Machine-learning estimates, not calculations

According to surrogate HSE06, a Zr–N defect pair (Zr_Al–Nᵢ) in alpha-Al₂O₃ (#167) (remark: shallow levels aren't counted) has a trap level Et − Ev (−/0) of 6.71 eV. According to ML-estimated HSE06, a B–C defect pair (B_Ge–Cᵢ) in zinc-blende Si₀.₅Ge₀.₅ (#216) (ordered alloy structure) (remark: shallow levels aren't counted) has a trap level Et − Ev (−/0) of 0.64 eV. According to estimated HSE06, Mg on Sn's site next to Se on O's site in rutile SnO2 (P42/mnm) (remark: shallow levels aren't counted) has a trap level Et − Ev (0/2+) of 1.5 eV. At the ML-estimated HSE06 level, a La–Li defect pair (La_Hf–Li_Hf) in orthorhombic HfO₂ (#29) (remark: shallow levels aren't counted) shows a trap level Et − Ev (2−/−) of 1.46 eV.